Values estimated by a neural network for possibly hypothetical materials.

CaBr2 homobilayer by ML-r2SCAN+rVV10 (remark: this method failed a lab check) → separation energy per unit area 0.173 J/m2